Machine-learning estimates, not calculations

We ran ML-estimated r²SCAN+rVV10 on PdTe2 (0001) on a Sn (101) substrate and found that its ideal work of separation is 0.83 J/m^2.
When Ni3B (010) on a TiC (100) substrate is calculated with ML-estimated r²SCAN+rVV10, the ideal work of separation is 3.62 J/m^2.
We ran ML-estimated r²SCAN+rVV10 on ZrSe3 (001) on a BeSe (100) substrate and found that its ideal work of separation is 0.29 J/m^2.
We ran ML-estimated r²SCAN+rVV10 on the CdF2 (111)–Zn (0001) interface (remark: this method failed a lab check: a work of adhesion's change between two substrates) and found that its ideal work of separation is 0.65 J/m^2.